Calculated results with some random noise added

anatase TiO2, 1NN complex of the H_i defect with a single H interstitial by approximate HSE06 → stabilization energy of the pair in H_i(+1) + H_i(+1) → H_i–H_i(+2) 0.22 eV
monoclinic ZrO2 (P21/c), Ge_Zr substitutional defect paired with the O vacancy at nearest-neighbour distance by approximate HSE06 → charge-conserving binding energy for Ge_Zr(0) + v_O(+2) → Ge_Zr–v_O(+2) 0.61 eV
beta-Ga2O3, O interstitial in the first coordination shell of one O atom in an interstitial position by approximate HSE06 → stabilization energy of the pair in O_i(+1) + O_i(+1) → O_i–O_i(+2) 0.63 eV
2H-MoS2, tantalum on the molybdenum site next to a vacancy on the molybdenum site by approximate HSE06 → binding energy (positive if they attract) (Ta_Mo(-1) + v_Mo(0) + h⁺ → Ta_Mo–v_Mo(0)) 0.14 eV
bixbyite In2O3, complex of Al at an In site and C substituting for O by approximate HSE06 (remark: the host may rearrange around C_O(+4)) → charge-conserving binding energy for Al_In(0) + C_O(+4) → Al_In–C_O(+4) 0.52 eV
rutile GeO2 (P42/mnm), F on O's site next to Si on Ge's site by approximate HSE06 → binding energy (positive if they attract) (F_O(+1) + Si_Ge(0) → F_O–Si_Ge(+1)) 0.56 eV
wurtzite ZnO, Ag-on-Zn substitution adjacent to Si occupying one Zn site by approximate HSE06 → binding energy (positive if they attract) (Ag_Zn(-1) + Si_Zn(+2) → Ag_Zn–Si_Zn(+1)) 1.46 eV
2H-WS2 (P63/mmc), Ta on W's site next to interstitial H by approximate HSE06 → binding energy (positive if they attract) (Fermi level at the valence band's top) 0.64 eV
diamond cubic Si, nearest-neighbor pair of a C interstitial and an Al atom occupying a Si site by approximate HSE06 (remark: Al_Si–C_i can rearrange into a lower defect) → binding energy (positive if they attract) (Fermi level at mid-gap) 0.42 eV
theta-Al2O3, N_O substitutional defect as a nearest neighbour of N occupying one O site by approximate HSE06 → pair binding energy (N_O(-1) + N_O(-1) → N_O–N_O(-2)) -0.78 eV
HfSiO4 (I41/amd), Al on the Si sublattice as a nearest neighbour of one B atom in place of a host Si atom by approximate HSE06 (remark: Al_Si–B_Si can rearrange into a lower defect) → pair binding energy at total charge -2 0.11 eV
rutile SnO2 (P42/mnm), In on the Sn sublattice immediately neighbouring Zn substituting for Sn by approximate HSE06 → charge-conserving binding energy for In_Sn(-1) + Zn_Sn(-2) → In_Sn–Zn_Sn(-3) -0.86 eV